Machine-learning estimates, not calculations

{"formula": "film of Fm-3m SrS(100) on I4/mmm Na₄OI₂(001)", "xc": "surrogate r2SCAN+rVV10", "work of separation [J/m²]": 0.22}
{"formula": "film of Pm-3m TmMg(100) on Pm-3m YbHg(100)", "xc": "surrogate r2SCAN+rVV10", "work of separation [J/m²]": 2.83}
{"formula": "Mg(0001) on Al2O3(100) (β-gallia structure)", "xc": "surrogate r2SCAN+rVV10", "remark": "this method failed a lab check: a work of adhesion's change between two substrates", "work of separation [J/m²]": 0.33}
{"formula": "P21/m MoTe2(001) on Pnma PtSi(100)", "xc": "surrogate r2SCAN+rVV10", "work of separation [J/m²]": 0.78}
{"formula": "film of Pm-3n V₃Sn(100) on Aea2 Si₂CN₄(100)", "xc": "surrogate r2SCAN+rVV10", "remark": "this method failed a lab check: work of separation", "work of separation [J/m²]": 1.82}
{"formula": "film of F-43m GaP(110) on F-43m DyNiSb(110)", "xc": "surrogate r2SCAN+rVV10", "work of separation [J/m²]": 1.42}
{"formula": "film of P-6m2 WC(10-11) on Cmcm HfTe₅(010)", "xc": "surrogate r2SCAN+rVV10", "work of separation [J/m²]": 1.45}
{"formula": "film of Pm-3m SrHg(100) on P6₃/mcm Hf₅Ge₃(10-10)", "xc": "surrogate r2SCAN+rVV10", "work of separation [J/m²]": 2.24}
{"formula": "film of Pnma CuSbS₂(001) on R-3m NaHF₂(11-20)", "xc": "surrogate r2SCAN+rVV10", "work of separation [J/m²]": 0.26}
{"formula": "film of Fd-3m YPt₂(110) on Cmcm HfSi₂(010)", "xc": "surrogate r2SCAN+rVV10", "work of separation [J/m²]": 4.06}
{"formula": "R-3m PtCoO2(0001) on P42/mnm ZnF2(110)", "xc": "surrogate r2SCAN+rVV10", "remark": "this method failed a lab check: work of separation", "work of separation [J/m²]": 1.79}
{"formula": "Al(001)/ZrO₂(110) (polar orthorhombic hafnia structure)", "xc": "surrogate r2SCAN+rVV10", "remark": "this method failed a lab check: a work of adhesion's change between two substrates", "work of separation [J/m²]": 1.55}
{"formula": "film of I4/mmm Pt₂Si(101) on Pnma PtSi(100)", "xc": "surrogate r2SCAN+rVV10", "work of separation [J/m²]": 2.63}
{"formula": "film of Fm-3m LiH(100) on Fm-3m CaF₂(111)", "xc": "surrogate r2SCAN+rVV10", "work of separation [J/m²]": 0.37}
{"formula": "film of P6/mmm ZrB₂(0001) on Pnma FeB(110)", "xc": "surrogate r2SCAN+rVV10", "work of separation [J/m²]": 4.13}
{"formula": "film of P4/mbm YB₄(001) on F-43m BN(100)", "xc": "surrogate r2SCAN+rVV10", "remark": "this method failed a lab check: work of separation", "work of separation [J/m²]": 3.77}
{"formula": "film of Im-3m Nb(110) on Cmcm ScGe(001)", "xc": "surrogate r2SCAN+rVV10", "work of separation [J/m²]": 2.84}
{"formula": "Fm-3m PbTe(100) on P-3m1 ZrS2(0001)", "xc": "surrogate r2SCAN+rVV10", "work of separation [J/m²]": 0.37}
{"formula": "film of Fm-3m SrS(100) on C2/m BaBiO₃(111)", "xc": "surrogate r2SCAN+rVV10", "work of separation [J/m²]": 0.78}
{"formula": "film of Fm-3m Au(100) on P6/mmm TiB₂(0001)", "xc": "surrogate r2SCAN+rVV10", "work of separation [J/m²]": 4.58}
{"formula": "film of P3₂21 SiO₂(10-10) on Pnma LaRhO₃(110)", "xc": "surrogate r2SCAN+rVV10", "work of separation [J/m²]": 2.59}
{"formula": "film of Pnma LaGaO₃(001) on R-3c NdAlO₃(10-14)", "xc": "surrogate r2SCAN+rVV10", "work of separation [J/m²]": 3.21}
{"formula": "film of Fm-3m Pt(100) on Fd-3m Ge(100)", "xc": "surrogate r2SCAN+rVV10", "remark": "this method failed a lab check: work of separation", "work of separation [J/m²]": 4.37}
{"formula": "Pm-3m Ti3AlN(100) on I41/amd Mo2N(100)", "xc": "surrogate r2SCAN+rVV10", "work of separation [J/m²]": 4.78}